Calculated results with some random noise added

When the first-neighbour pair formed by Sn on the Hf sublattice and substitutional C on the O site in monoclinic HfO2 is calculated with approximate HSE06, the transition level above valence band (+2/-2) is 2.91 eV.